{"compound": "KBi4O6", "space_group": "Cmcm, No. 63", "method": "ML-r2SCAN meta-GGA", "predicted electronic band gap [eV]": 0.00}